Machine-learning estimates, not calculations

crystal	symmetry	system	method	binding energy (positive if they attract) (Se_Si(+2) + H_i(+1) → Se_Si–H_i(+3)) [eV]
3C-SiC	F-43m	interstitial H atom immediately neighbouring Se at a site normally held by Si	ML-predicted HSE06	-0.8